Estimates, from a fitted model

Columns: ML-estimated band gap [eV]; ML-estimated heat of formation [eV atom⁻¹]; ML-estimated dielectric constant; ML-estimated bulk modulus [gigapascals]; ML-estimated hardness [GPa]
RbZnSbSe3: 1.75, -0.77, 12.4, 20, 1.14
AgZnAsS3: 2.12, -0.41, 12.3, 39, 1.89
Zn0.19TeHg0.81: 0.14, -0.22, 18.1, 44, 0.489
MnWO5: 1.76, -2.03, 23.5, 90, 8.0
BaMgSc2S5: 2.38, -2.14, 15.9, 63, 3.80
Rb0.8Cs0.2DyS2: 3.73, -2.12, 10.6, 46, 2.06
Cd0.81Mg0.19Te: 1.83, -0.60, 9.7, 40, 0.87
Rb2Gd2TeSCl10: 3.05, -1.84, 8.5, 19, 1.10
Hf0.83Ge0.25Si0.75Te4: 0.68, -0.54, 21.9, 29, 2.07
Sr0.3Zn0.7O: 3.64, -2.18, 12.7, 110, 5.6
SmTiSe4: 0.44, -1.51, 26.5, 61, 2.11
Ag3SI0.6Br0.4: 1.01, -0.21, 14.9, 44, 0.56
Zn0.3Cd0.7Cu2SnS4: 1.38, -0.54, 10.9, 67, 2.71
Sn0.6975Zr0.2325Se2: 1.01, -0.67, 26.3, 35, 1.41
CuAl0.6Eu0.4O2: 2.35, -2.34, 10.8, 140, 7.0
RbPr(SeO3)2: 4.60, -1.98, 9.6, 35, 2.45
KInO2: 3.81, -1.87, 10.4, 100, 3.61
Bi4MgSe7: 0.51, -0.48, 81, 47, 1.12
Cu2PdSe8: 0.88, -0.13, 16.3, 39, 1.88
Na2Pb(HO)6: 3.56, -1.23, 8.8, 37, 1.28
Fe2SiTe2S2 [P21/m, no. 11]: 0.92, -0.43, 14.8, 34, 2.28
Ag1.75K0.25Mg2Cr3O12: 1.80, -1.83, 8.3, 57, 4.68
GdNbS4: 1.58, -1.57, 18.5, 79, 2.71
CaCuFSe: 2.92, -2.21, 12.9, 73, 2.29